Sc4Co2NiGa (R-3m); ML-r²SCAN; interband ε2 (1 eV) 21
TaAgSb2Te5 (Cm); ML-r²SCAN+rVV10; interband ε2 (1 eV) 19
orthorhombic Al5 Ba2 Ni3 (#72); ML-r²SCAN; interband ε2 (1 eV) 35
BaZn2In2 (I4/mmm); ML-r²SCAN; interband ε2 (1 eV) 19
tetragonal Cl2 Ni9 Ti1 (#123); ML-r²SCAN; interband ε2 (1 eV) 38
tetragonal Mg3 Pd5 (#123); ML-r²SCAN; interband ε2 (1 eV) 26
orthorhombic Al4 La1 Pt3 Sn1 Sr1 (#38); ML-r²SCAN; interband ε2 (1 eV) 29
orthorhombic Ni1 Pt3 Zn3 (#31); ML-r²SCAN; interband ε2 (1 eV) 41
Pd3CuO8 (R-3m); ML-r²SCAN; interband ε2 (1 eV) 4.0
orthorhombic Ce6 Cu1 Ga4 Ir6 (#64); ML-r²SCAN; interband ε2 (1 eV) 37
orthorhombic La2 Pd2 Sb3 (#63); ML-r²SCAN; interband ε2 (1 eV) 25
SiMg6 (P1); ML-r²SCAN; interband ε2 (1 eV) 69
Ge3P (I-4); ML-r²SCAN; interband ε2 (1 eV) 7
tetragonal Co3 Ga16 I1 Nb4 (#99); ML-r²SCAN; interband ε2 (1 eV) 22
YSc5Ge4Pd4Rh (I4/mmm); ML-r²SCAN; interband ε2 (1 eV) 24
orthorhombic Ba1 La2 Rh1 (#63); ML-r²SCAN+rVV10; interband ε2 (1 eV) 31
trigonal Co3 P1 Si5 (#164); ML-r²SCAN; interband ε2 (1 eV) 20
tetragonal Cu4 Ru5 (#139); ML-r²SCAN; interband ε2 (1 eV) 78
tetragonal Ag4 Au3 (#139); ML-r²SCAN; interband ε2 (1 eV) 13
hexagonal yttrium phosphide (#189); ML-r²SCAN+rVV10; interband ε2 (1 eV) 2.6
MgOGa2 (P4/mmm); ML-r²SCAN; interband ε2 (1 eV) 27
YAg2Ni (Cmcm); ML-r²SCAN; interband ε2 (1 eV) 34
monoclinic Ag2 Bi5 In1 La1 Ta1 (#8); ML-r²SCAN+rVV10; interband ε2 (1 eV) 34
monoclinic Ni5 Sb7 Sc3 Tb2 (#6); ML-r²SCAN; interband ε2 (1 eV) 19